Values estimated by a neural network for known or invented materials (not first-principles results).

Co9AlMn3Mg3 (space group Pm-3n, no. 223) | ML-r2SCAN meta-GGA | daylight through a 10 nm film: 21.4 %
Al4Zn3Sr (space group P4/mmm, no. 123) | ML-r2SCAN meta-GGA | daylight through a 10 nm film: 15.2 %
MnCo3Ni2Sn2 (space group P42/nnm) | ML-r2SCAN meta-GGA | daylight through a 10 nm film: 29.4 %
Ba3In19Ir6 (space group R-3) | ML-r2SCAN meta-GGA | daylight through a 10 nm film: 20.7 %
Al5AgBa (space group P4/mmm, no. 123) | ML-r2SCAN meta-GGA | daylight through a 10 nm film: 16.1 %
Ta3BPb (space group Cmcm, no. 63) | ML-r2SCAN meta-GGA | daylight through a 10 nm film: 23.3 %
InBiSn2 (space group I-42m) | ML-r2SCAN meta-GGA | daylight through a 10 nm film: 23.0 %
In5Ag2Ca (space group Immm, no. 71) | ML-r2SCAN meta-GGA | daylight through a 10 nm film: 16.7 %
Sc6AgGa2 (space group Immm) | ML-r2SCAN meta-GGA | daylight through a 10 nm film: 33.6 %
BiSnNi5 (space group P4/mmm, no. 123) | ML-r2SCAN meta-GGA | daylight through a 10 nm film: 32.4 %
Zn3Sb (space group I4/mmm, no. 139) | ML-r2SCAN meta-GGA | daylight through a 10 nm film: 11.7 %
Y2Ru3AuSn4 (space group P-4m2) | ML-r2SCAN meta-GGA | daylight through a 10 nm film: 33.4 %
Au6Ga5 (space group Cmmm) | ML-r2SCAN meta-GGA | daylight through a 10 nm film: 18.0 %
Ga2Au4Hf3 (space group P-62m, no. 189) | ML-r2SCAN meta-GGA | daylight through a 10 nm film: 20.3 %
Zn35Al7MgYSr7 (space group P1, no. 1) | ML-r2SCAN meta-GGA | daylight through a 10 nm film: 15.1 %
AlRh5Y4 (space group P4/mmm, no. 123) | ML-r2SCAN meta-GGA | daylight through a 10 nm film: 40.4 %
WNi3Cu2 (space group P-3m1) | ML-r2SCAN meta-GGA | daylight through a 10 nm film: 16.1 %
BiGd4As2Te (space group P2/m, no. 10) | ML-r2SCAN+rVV10 | daylight through a 10 nm film: 43.7 %
Sn6Ti2ScSr3 (space group C2/m, no. 12) | ML-r2SCAN+rVV10 | daylight through a 10 nm film: 27.5 %
AuGa2Mg4Ca6Sr (space group Pmmm, no. 47) | ML-r2SCAN meta-GGA | daylight through a 10 nm film: 38.9 %
CaGa4P2Au4 (space group Pmm2) | ML-r2SCAN meta-GGA | daylight through a 10 nm film: 22.4 %
CdUSe (space group P213) | ML-r2SCAN meta-GGA | daylight through a 10 nm film: 41.0 %
Cu3Ag (space group Cmmm, no. 65) | ML-r2SCAN meta-GGA | daylight through a 10 nm film: 43.6 %
Zn2PtIn4 (space group R-3m, no. 166) | ML-r2SCAN meta-GGA | daylight through a 10 nm film: 18.9 %
Co3YAs (space group I4mm, no. 107) | ML-r2SCAN meta-GGA | daylight through a 10 nm film: 24.7 %
Sn4PtCu3Y2 (space group P-4m2, no. 115) | ML-r2SCAN meta-GGA | daylight through a 10 nm film: 23.5 %
BaCuB2O6 (space group R-3, no. 148) | ML-r2SCAN meta-GGA | daylight through a 10 nm film: 71.8 %
Co4Ho3C4 (space group Immm, no. 71) | ML-r2SCAN meta-GGA | daylight through a 10 nm film: 27.5 %
Bi12SnCo2F9 (space group R-3m, no. 166) | ML-r2SCAN+rVV10 | daylight through a 10 nm film: 28.8 %
Ga3Zn4PtBa2 (space group P-4m2, no. 115) | ML-r2SCAN meta-GGA | daylight through a 10 nm film: 25.1 %
RhAuAg4 (space group Amm2, no. 38) | ML-r2SCAN meta-GGA | daylight through a 10 nm film: 27.9 %
RhPdZnIn (space group F-43m) | ML-r2SCAN meta-GGA | daylight through a 10 nm film: 35.5 %